{"formula": "monoclinic Sr(NH3)2Cl2", "sg": "C2/m, No. 12", "xc": "ML-r²SCAN+rVV10", "hole mass [m_e]": 2.79}
{"formula": "tetragonal KLiNbOF5", "sg": "P4/nmm, No. 129", "xc": "ML-r²SCAN", "hole mass [m_e]": 11.5}